Task: estimate the ML-r2SCAN result for Sr4TiO6 (C2/c).
Answer: lattice vibrational free energy at 1000 K -281 meV atom⁻¹

Task: estimate the ML-r2SCAN+rVV10 result for orthorhombic CdMg2TeSeS (No. 36).
Answer: lattice vibrational free energy at 1000 K -410 meV atom⁻¹

Task: estimate the ML-r2SCAN+rVV10 result for GaAlMgCs<sub>4</sub>Te<sub>14</sub> (No. 5).
Answer: lattice vibrational free energy at 1000 K -565 meV atom⁻¹

Q: What does ML-r2SCAN give for CoGe (P6/mmm)?
A: The lattice vibrational free energy at 1000 K is -341 meV atom⁻¹.